bcc Cs(100) on top of face-centered cubic Rh(111) by ML-r2SCAN+rVV10 (remark: this method failed a lab check) → separation work 1.34 J/m2
R-3m PdCoO2(01-12) on I-42d CdSnP2(110), fit 3 by ML-r2SCAN+rVV10 (remark: this method failed a lab check) → separation work 1.30 J/m2
hexagonal Mg(10-10) on top of tetragonal Ni3P(110) by ML-r2SCAN+rVV10 (remark: this method failed a lab check) → separation work 2.27 J/m2
Pm-3m SmRh(100) on P-4m2 AlInP2(001) [zincblende (100)] by ML-r2SCAN+rVV10 (remark: this method failed a lab check) → separation work 3.02 J/m2